According to ML-r²SCAN with HSE06 band edges, Sr vacancy in Sr4LaO(GaO3)3 (Cm) (in the growth that favours it most) (remark: further charges may be stable) has a midgap formation energy of 1.13 eV.

According to ML-r²SCAN+rVV10 with HSE06 band edges, a Sc_i center in Sc3GaAs4 (P-43m) (optimal growth conditions for forming the defect) (remark: further charges may be stable) has a midgap formation energy of 1.71 eV.

According to an ML model of the study of a defect (r²SCAN, against HSE06's band edges), an Ag_i center in beta-BiNbO4 (remark: further charges may be stable) has a formation energy of the defect with the Fermi level at mid-gap, under growth conditions that favour it of 2.41 eV.

At the ML-r²SCAN with HSE06 band edges level, Ru on V's site in Mg3V2O8 (R-3m) (in the growth that favours it most) (remark: further charges may be stable) shows a midgap formation energy of 1.69 eV.

According to ML-r²SCAN with HSE06 band edges, an As_Sb center in ScNiSb (F-43m) (optimal growth conditions for forming the defect) (remark: further charges may be stable) has a midgap formation energy of 0.21 eV.

At the ML model of the study of a defect (r²SCAN, against HSE06's band edges, with one trapped carrier's self-interaction removed) level, a H_i center in MgZn7O8 (Cm) (remark: further charges may be stable) shows a formation energy of the defect with the Fermi level at mid-gap, under growth conditions that favour it of 0.56 eV.

At the ML-r²SCAN+rVV10 with HSE06 band edges level, interstitial Ag in RbAgO (I4/mmm) (in the growth that favours it most) (remark: further charges may be stable) shows a midgap formation energy of 1.73 eV.

According to ML-r²SCAN with HSE06 band edges, a Vac_Cu center in ErCuS2 (Pnma) (optimal growth conditions for forming the defect) (remark: further charges may be stable) has a midgap formation energy of -0.24 eV.

At the ML-r²SCAN with HSE06 band edges level, a Vac_Ge center in Ge2ON2 (Pnma) (optimal growth conditions for forming the defect) (remark: further charges may be stable) shows a midgap formation energy of 7.13 eV.

At the ML-r²SCAN with HSE06 band edges level, O vacancy in Sr4PbO5 (C2/m) (in the growth that favours it most) (remark: further charges may be stable) shows a midgap formation energy of 1.93 eV.

At the ML-r²SCAN with HSE06 band edges level, a N_S center in CuAlGeS4 (I-4) (optimal growth conditions for forming the defect) (remark: further charges may be stable) shows a midgap formation energy of 2.15 eV.

At the ML-r²SCAN with HSE06 band edges level, an Ag_Ge center in Cs2BiGaGeSe3 (P-1) (optimal growth conditions for forming the defect) (remark: further charges may be stable) shows a midgap formation energy of 0.78 eV.

According to an ML model of the study of a defect (r²SCAN+rVV10, against HSE06's band edges), a H_i center in SrZnGa2S5 (Cm) (remark: further charges may be stable) has a formation energy of the defect with the Fermi level at mid-gap, under growth conditions that favour it of 1.14 eV.

At the ML-r²SCAN with HSE06 band edges level, a Dy_Ba center in BaSrAg2Te2F2 (P4mm) (optimal growth conditions for forming the defect) (remark: further charges may be stable) shows a midgap formation energy of 1.70 eV.

At the ML-r²SCAN with HSE06 band edges level, Se vacancy in Rb2U3O8(SeO3)2 (P-1) (in the growth that favours it most) (remark: further charges may be stable) shows a midgap formation energy of 3.84 eV.

At the ML-r²SCAN with HSE06 band edges level, a Mg_Sc center in Sc2Se3 (Fddd) (optimal growth conditions for forming the defect) (remark: further charges may be stable) shows a midgap formation energy of 0.22 eV.